A fitted model's guesses for materials that may not exist (not first-principles results).

Q: What does ML-HSE06 hybrid DFT give for hexagonal Cu2CoScO5 (copper cobalt scandium oxide) (P6_3mc)?
A: The predicted VBM–CBM gap is 1.80 eV.

Q: What does ML-r2SCAN meta-GGA give for melt-quenched amorphous Si0.44Ge0.22Ga0.18Al0.16O1.83 (remark: a learned potential made the glass)?
A: The ε_s is 5.61.